compound & symmetry & method & estimated band gap [eV] \\
\hline
Mn29Se & I-4 & ML-DFT (r2SCAN) & 0.0 \\
Cs₁₀F₂₃Gd₃H₃Na₃Sr₂ & Amm2 & ML-r²SCAN+U & 4.1 \\